Output of a DFT surrogate for known or invented materials (not calculations)

Compound & Theory & Remark & Average cation CN \\
\hline
a-Hf$_{0.83}$Ti$_{0.17}$O$_2$ & ML-r2SCAN+rVV10 & a learned potential made the glass & 6.33 \\
a-Al$_{0.63}$La$_{0.23}$Si$_{0.14}$O$_{1.57}$ & ML-r2SCAN+rVV10 & a learned potential made the glass & 4.98 \\
a-Bi$_{0.5}$Zr$_{0.39}$Nb$_{0.11}$O$_{1.805}$ & ML-r2SCAN+rVV10 & a learned potential made the glass & 5.78 \\
amorphous Ge71Mg20Zn9 oxide & ML-r2SCAN+rVV10 & a learned potential made the glass & 4.43 \\